Estimates for ideal, clean interfaces

Within ML-r²SCAN+rVV10, Cr₃C(010)/Ti₃AlC₂(0001) is found to have a W_sep of 5.31 J m-2.
Within ML-r²SCAN+rVV10, Ti₄O₅(100)/NdTe(100) is found to have a W_sep of 1.61 J m-2.
Within ML-r²SCAN+rVV10, Pnma Ca2Si(100) on P-3m1 BaMg2Sb2(10-11) is found to have a W_sep of 1 J m-2.
Hf₃Te₂(001)/Cu₃Au(100) was studied in ML-r²SCAN+rVV10, where its W_sep equals 1.21 J m-2.
CoSb₃(110)/Mg₂Si(110) was studied in ML-r²SCAN+rVV10, where its W_sep equals 1.65 J m-2.
Pnma IrSi(010) on P-3m1 CaMg2Sb2(0001) was studied in ML-r²SCAN+rVV10 (remark: this method failed a lab check: work of separation), where its W_sep equals 1.47 J m-2.
P4/mmm TiAl(110) on Fd-3m LaRu2(100) was studied in ML-r²SCAN+rVV10, where its W_sep equals 3.61 J m-2.
InTe(100)/CaTi₂O₄(001) was studied in ML-r²SCAN+rVV10, where its W_sep equals 1.31 J m-2.
Ag(110)/Ti₆Ge₅(011) was studied in ML-r²SCAN+rVV10, where its W_sep equals 2.4 J m-2.
Within ML-r²SCAN+rVV10, PtSi(100)/K₃OI(100) (remark: this method failed a lab check: work of separation) is found to have a W_sep of 2.17 J m-2.
the Ni(001)–rock salt-structured BaO(001) interface was studied in ML-r²SCAN+rVV10 (remark: this method failed a lab check: a work of adhesion's change between two substrates), where its W_sep equals 1.13 J m-2.
the Cu₃Au(111)–scheelite-structured HfGeO₄(001) interface was studied in ML-r²SCAN+rVV10 (remark: this method failed a lab check: a work of adhesion's change between two substrates), where its W_sep equals 0.76 J m-2.
HfC(100)/TeO₃(112̄0) was studied in ML-r²SCAN+rVV10 (remark: this method failed a lab check: work of separation), where its W_sep equals 3.46 J m-2.
Within ML-r²SCAN+rVV10, Ta₂Te₃(201̄)/Co₂MnGa(110) is found to have a W_sep of 1.12 J m-2.
Within ML-r²SCAN+rVV10, Ba₂Nb₅O₉(001)/AlGaAs₂(100) [zincblende (110)] (remark: this method failed a lab check: work of separation) is found to have a W_sep of 0.88 J m-2.
F-43m YPtSb(110) on Pnma CaZrO3(100) was studied in ML-r²SCAN+rVV10, where its W_sep equals 1.09 J m-2.
Nd(0001)/BaMg₂P₂(0001) was studied in ML-r²SCAN+rVV10 (remark: this method failed a lab check: work of separation), where its W_sep equals 1.37 J m-2.
Within ML-r²SCAN+rVV10, CuAl₂(110)/CoSn₂(101) is found to have a W_sep of 1.73 J m-2.
CaAg(010)/HfSi₂(021) was studied in ML-r²SCAN+rVV10, where its W_sep equals 1.83 J m-2.
P6/mmm LaGa2(10-12) on P-4m2 AlInAs2(001) [zincblende (100)] was studied in ML-r²SCAN+rVV10 (remark: this method failed a lab check: work of separation), where its W_sep equals 1.88 J m-2.
Within ML-r²SCAN+rVV10, TiN(100)/Sn(110) is found to have a W_sep of 1.02 J m-2.
Within ML-r²SCAN+rVV10, NbIr₃(110)/TiSi₂(010) (Cmcm) is found to have a W_sep of 5.04 J m-2.
Pt₃Te₄(0001)/MgGeN₂(100) was studied in ML-r²SCAN+rVV10 (remark: this method failed a lab check: work of separation), where its W_sep equals 0.71 J m-2.
Pd(110)/bixbyite-type Pr₂O₃(110) was studied in ML-r²SCAN+rVV10 (remark: this method failed a lab check: work of separation), where its W_sep equals 2.04 J m-2.